Formula  Space group  Theory  Result
Sc3Ni4Sb3Rh2  I-42m  ML-DFT-r2SCAN  spin polarisation at Fermi level 12 %
orthorhombic MgSb<sub>2</sub>S<sub>4</sub>  Pnma  ML-DFT-r2SCAN  net moment 0.000 μB per atom